Estimates, from a fitted model

For each compound: ML-estimated band-gap energy [eV]; ML-estimated bulk modulus [GPa]; ML-estimated Debye temperature [kelvins]; ML-estimated highest zone-centre phonon frequency [THz]; ML-estimated dielectric constant
Ba3Dy2P3.96As0.04S16, 3.3 34 243 18 10.3
FeBaTeSe, 0.67 39 198 7.3 15.0
K0.776Yb0.024Fe1.6Se2 [I4/m, No. 87], 0.48 22 182 9.2 12.5
Nb2Bi2CrO11, 2.4 77 338 29 44.0
Ba2MgP2, 1.4 40 239 9.1 18.9
CaLiAs, 1.8 46 386 11 15.9
LuBr3 (lutetium tribromide), 5.3 18 136 6.3 6.7
BP0.75As0.25, 2.1 160 845 24 9.4
YK2O3 [Pnn2, No. 34], 3.9 59 356 17 10.3
Lu2Te3, 1.2 39 184 4.7 16.3
NiZn2WO6, 3.0 170 433 25 17.8
GaO2, 4.3 190 580 26 10.4
RbAu0.2V0.8I3, 1.6 14 115 6.9 7.2
Ba2Mg0.96Zn0.04WO6, 3.6 140 418 24 18.4
LaMg2H7Pt, 1.4 64 391 48 17.6
Cu2Zn0.28Cd0.72SnS4, 1.4 67 279 11 11.0